Approximate values: calculated results with some random noise added.

Modelling La_Hf-Al_Hf in baddeleyite-type HfO2 (remark: the host may rearrange around Al_Hf–La_Hf(+1); a lower state of Al_Hf–La_Hf(+1) may be missing; the host may rearrange around Al_Hf(+1); the host may rearrange around La_Hf(+2)) with approximate DFT-HSE06, one finds that the binding energy (positive if they attract) (Fermi level at the host's own trapped hole's level) is about 1.26 eV.
For C on Ge's site next to N on Ge's site in diamond-cubic Ge (Fd-3m), approximate DFT-HSE06 gives the binding energy (positive if they attract) (C_Ge(0) + N_Ge(-1) → C_Ge–N_Ge(-1)) as about 0.54 eV.
Checked the approximate DFT-HSE06 binding energy (positive if they attract) (Ga_As(+1) + v_As(+1) → Ga_As–v_As(+2)) for Va_As-Ga_As in cubic GaAs (remark: Ga_As–v_As can rearrange into a lower defect; v_As can rearrange into a lower defect) and got about 0.88 eV.
Approximate DFT-r2SCAN puts the binding energy (positive if they attract) (Fe_Ga(0) + N_O(0) → Fe_Ga–N_O(0)) for N_O-Fe_Ga in monoclinic Ga2O3 at about 0.20 eV.
When W_In-Ga_Zn in ZnGaInO4 (P2/m, #10, long-range-ordered alloy) is treated with approximate DFT-HSE06, the binding energy (positive if they attract) (Fermi level at the conduction band's bottom) is about -0.9 eV.
For Al on Zr's site next to Y on Zr's site in monoclinic ZrO2 (P21/c) (remark: the host may rearrange around Al_Zr–Y_Zr(0); the host may rearrange around Al_Zr(+1); the host may rearrange around Y_Zr(+1)), we find the approximate DFT-HSE06 binding energy (positive if they attract) (Fermi level at the host's own trapped hole's level) to be about 0.9 eV.
When Be_Si-Al_Si in 4H-SiC is treated with approximate DFT-r2SCAN, the binding energy (positive if they attract) (Al_Si(-1) + Be_Si(0) → Al_Si–Be_Si(-1)) is about 0.33 eV.
The approximate DFT-r2SCAN binding energy (positive if they attract) (Al_Zn(+1) + Li_Zn(-1) → Al_Zn–Li_Zn(0)) for Li_Zn-Al_Zn in zincite (ZnO) (remark: Li_Zn probably holds its hole too weakly here) is 0.27 eV.
If approximate DFT-HSE06 is used for S_O-Ca_Hf in monoclinic HfO2 (P21/c, #14), the resulting binding energy (positive if they attract) (Ca_Hf(-2) + S_O(+2) → Ca_Hf–S_O(0)) is about 2.10 eV.
As for H_i-N_O in alpha-Al2O3, the binding energy (positive if they attract) (Fermi level at the conduction band's bottom) with approximate DFT-HSE06 comes out at about -0.61 eV.
The approximate DFT-HSE06 functional places the binding energy (positive if they attract) (Fermi level at the conduction band's bottom) for F_i-Zn_Si in Si-I at 0.90 eV.
We consider Va_O-W_Hf in ZrHfO4 (Pc, #7, long-range-ordered alloy), for which the approximate DFT-r2SCAN binding energy (positive if they attract) (W_Hf(0) + v_O(+2) → W_Hf–v_O(+2)) is about 0.74 eV.
Question: For Va_Sn-Va_O in tetragonal SnO, what is the binding energy (positive if they attract) (v_O(+2) + v_Sn(-2) → v_O–v_Sn(0)) in approximate DFT-r2SCAN? Answer: about 1.25 eV.
When H_i-F_i in low quartz (SiO2) (remark: F_i can rearrange into a lower defect) is treated with approximate DFT-HSE06, the binding energy (positive if they attract) (F_i(0) + H_i(+1) → F_i–H_i(+1)) is 0.62 eV.
For N_O-Be_Ga in beta-Ga2O3, the binding energy (positive if they attract) (Be_Ga(-1) + N_O(-1) → Be_Ga–N_O(-2)) at the approximate DFT-HSE06 level of theory is -0.97 eV.
System: Va_P-O_P in cubic GaP (remark: O_P–v_P(-2) can rearrange into a lower defect; O_P–v_P can rearrange into a lower defect; v_P can rearrange into a lower defect); functional: approximate DFT-r2SCAN; binding energy (positive if they attract) (O_P(-1) + v_P(-1) → O_P–v_P(-2)): 0.8 eV.
When Mg on Al's site next to Si on Al's site in θ-Al2O3 (C2/m) is treated with approximate DFT-r2SCAN, the binding energy (positive if they attract) (Mg_Al(-1) + Si_Al(+1) → Mg_Al–Si_Al(0)) is 0.53 eV.
Note on B_Ge-B_Ge in zinc-blende SiGe (long-range-ordered alloy): binding energy (positive if they attract) (Fermi level at the conduction band's bottom) with approximate DFT-HSE06 is -0.49 eV.
